Estimates for ideal, clean interfaces

Within ML-estimated r2SCAN+rVV10, Sr2Ru3O10(10-1) grown on MoN(10-10) is found to have an ideal work of separation (W_sep) of 3.66 J/m^2.
Ba2Nb5O9(001) grown on NdHg(110) was studied in ML-estimated r2SCAN+rVV10, where its ideal work of separation (W_sep) equals 1.72 J/m^2.
Within ML-estimated r2SCAN+rVV10, Ia-3 La2O3(110) on P42/mnm CoF2(100) is found to have an ideal work of separation (W_sep) of 1.26 J/m^2.
Within ML-estimated r2SCAN+rVV10, Pnma SrHfO3(101) on Cmc21 SrBi2Ta2O9(100) is found to have an ideal work of separation (W_sep) of 1.94 J/m^2.
ScGe2(021) grown on Pt(100) was studied in ML-estimated r2SCAN+rVV10, where its ideal work of separation (W_sep) equals 4.08 J/m^2.
InTe(100) grown on CrCl3(0001) was studied in ML-estimated r2SCAN+rVV10 (remark: this method failed a lab check: work of separation), where its ideal work of separation (W_sep) equals 0.25 J/m^2.
CuSe2(101) grown on Ti(0001) was studied in ML-estimated r2SCAN+rVV10, where its ideal work of separation (W_sep) equals 4.16 J/m^2.
Within ML-estimated r2SCAN+rVV10, PtTe2(0001) grown on Zr3Al3C5(0001) is found to have an ideal work of separation (W_sep) of 1.44 J/m^2.